Machine-learning estimates, not calculations

ML-estimated DFT-HSE06 run on bixbyite In2O3 in Ia-3, cubic, As–As complex (As_O–As_O) finished: binding energy (positive if they attract) (As_O(+3) + As_O(+5) → As_O–As_O(+8)) = -2.59 eV
ML-predicted DFT-HSE06 run on cubic GaP, H–P complex (H_i–P_i) finished: binding energy (positive if they attract) (H_i(+1) + P_i(0) → H_i–P_i(+1)) = 1.12 eV
ML-predicted DFT-HSE06 run on cubic diamond (C), complex formed by interstitial O and interstitial vanadium finished: binding energy (positive if they attract) (Fermi level at mid-gap) = 2.37 eV
ML-DFT-HSE06 run on alpha-Al2O3, C–P complex (C_Al–P_Al) finished: binding energy (positive if they attract) (C_Al(-1) + P_Al(0) → C_Al–P_Al(-1)) = 2.86 eV
surrogate DFT-HSE06 run on 2H-WSe2 in P63/mmc, vacancy of Se next to interstitial Li finished: binding energy (positive if they attract) (Fermi level at the valence band's top) = 0.3 eV
estimated DFT-HSE06 run on wurtzite BeO in P6_3mc, hexagonal, Ga–vacancy complex (Ga_Be–V_O) finished: binding energy (positive if they attract) (Fermi level at mid-gap) = 2.3 eV
ML-predicted DFT-HSE06 run on Ge-I, N–O complex (N_i–O_i) finished: binding energy (positive if they attract) (Fermi level at mid-gap) = 1.24 eV
estimated DFT-HSE06 run on 4H-SiC in P63mc, C on Si's site next to Ru on C's site finished: binding energy (positive if they attract) (C_Si(0) + Ru_C(0) → C_Si–Ru_C(0)) = 2.33 eV
ML-predicted DFT-HSE06 run on β-Si3N4, La–vacancy complex (La_Si–V_N) finished: binding energy (positive if they attract) (between neutral defects) = 5 eV
ML-predicted DFT-HSE06 run on wurtzite GaN, In–W complex (In_Ga–W_Ga) finished: binding energy (positive if they attract) (In_Ga(0) + W_Ga(+1) → In_Ga–W_Ga(+1)) = 0.06 eV
ML-estimated DFT-HSE06 run on wurtzite AlN in P6_3mc, hexagonal, Be–Sb complex (Be_Al–Sb_Al) finished: binding energy (positive if they attract) (between neutral defects) = 3.34 eV
ML-estimated DFT-HSE06 run on fluorite CaF2, Al–La complex (Al_Ca–La_Ca) finished: binding energy (positive if they attract) (Fermi level at the conduction band's bottom) = 0.56 eV
ML-DFT-HSE06 run on C-type Y2O3, Cl–H complex (Cl_i–H_i) finished: binding energy (positive if they attract) (Cl_i(+1) + H_i(+1) → Cl_i–H_i(+2)) = 0.01 eV
estimated DFT-HSE06 run on alpha-quartz SiO2 in P3_221, trigonal, B–vacancy complex (B_Si–V_Si) finished: binding energy (positive if they attract) (B_Si(+1) + v_Si(0) → B_Si–v_Si(+1)) = 2.02 eV
ML-DFT-HSE06 run on B4 ZnO, Ge–H complex (Ge_Zn–H_i) finished: binding energy (positive if they attract) (Fermi level at mid-gap) = -0.97 eV
estimated DFT-HSE06 run on InGaZnO4 in P2/m, monoclinic, Ga–La complex (Ga_Zn–La_Zn), compositionally ordered alloy finished: binding energy (positive if they attract) (Ga_Zn(+1) + La_Zn(+1) → Ga_Zn–La_Zn(+2)) = -0.26 eV
surrogate DFT-HSE06 run on molybdenite (MoS2) in P6_3/mmc, hexagonal, F–Ga complex (F_S–Ga_Mo) finished: binding energy (positive if they attract) (between neutral defects) = 1.62 eV
ML-predicted DFT-HSE06 run on HfZrO4 in Pc, monoclinic, F–Fe complex (F_i–Fe_i), compositionally ordered alloy finished: binding energy (positive if they attract) (Fermi level at the conduction band's bottom) = 0.27 eV
estimated DFT-HSE06 run on cubic BAs, Ge–Si complex (Ge_B–Si_As) finished: binding energy (positive if they attract) (between neutral defects) = 2.5 eV
estimated DFT-HSE06 run on monoclinic ZrO2, Cd–N complex (Cd_Zr–N_O) finished: binding energy (positive if they attract) (Cd_Zr(-2) + N_O(+3) → Cd_Zr–N_O(+1)) = 2.5 eV
ML-DFT-HSE06 run on HfO2 in Pca2_1, orthorhombic, N–Sc complex (N_O–Sc_Hf) finished: binding energy (positive if they attract) (Fermi level at mid-gap) = -0.37 eV
ML-predicted DFT-HSE06 run on rhombohedral LaAlO3, W–Mn complex (W_Al–Mn_i) finished: binding energy (positive if they attract) (W_Al(+3) + Mn_i(+1) → W_Al–Mn_i(+4)) = -0.01 eV
ML-predicted DFT-HSE06 run on ZB InP, Ga–vacancy complex (Ga_In–V_P) finished: binding energy (positive if they attract) (Ga_In(0) + v_P(+1) → Ga_In–v_P(+1)) = 0.2 eV
surrogate DFT-HSE06 run on rutile SnO2 in P4_2/mnm, tetragonal, Si–Sr complex (Si_Sn–Sr_Sn) finished: binding energy (positive if they attract) (Si_Sn(+1) + Sr_Sn(+1) → Si_Sn–Sr_Sn(+2)) = 1.05 eV
ML-estimated DFT-HSE06 run on Si2N2O in Cmc21, Ti on Si's site next to interstitial vanadium (V, which isn't a vacancy) finished: binding energy (positive if they attract) (between neutral defects) = 1.75 eV
ML-estimated DFT-HSE06 run on beta-Ga2O3, P–Be complex (P_Ga–Be_i) finished: binding energy (positive if they attract) (between neutral defects) = 1.13 eV
estimated DFT-HSE06 run on hexagonal GeO2, C–F complex (C_Ge–F_O) finished: binding energy (positive if they attract) (Fermi level at mid-gap) = 1.41 eV
ML-predicted DFT-HSE06 run on MgO in Fm-3m, cubic, Y–vacancy complex (Y_Mg–V_Mg) finished: binding energy (positive if they attract) (Fermi level at the conduction band's bottom) = 1.04 eV
ML-predicted DFT-HSE06 run on ZB GaAs, Hf–N complex (Hf_Ga–N_As) finished: binding energy (positive if they attract) (Fermi level at the conduction band's bottom) = 0.56 eV
surrogate DFT-HSE06 run on zinc-blende GaSb, Te–F complex (Te_Sb–F_i) finished: binding energy (positive if they attract) (between neutral defects) = 1.16 eV
surrogate DFT-HSE06 run on zinc-blende BN, As–Li complex (As_B–Li_i) finished: binding energy (positive if they attract) (As_B(0) + Li_i(-1) → As_B–Li_i(-1)) = 3.04 eV
surrogate DFT-HSE06 run on rutile TiO2 in P4_2/mnm, tetragonal, Mg–Cr complex (Mg_Ti–Cr_i) finished: binding energy (positive if they attract) (Mg_Ti(0) + Cr_i(+3) → Mg_Ti–Cr_i(+3)) = 0.5 eV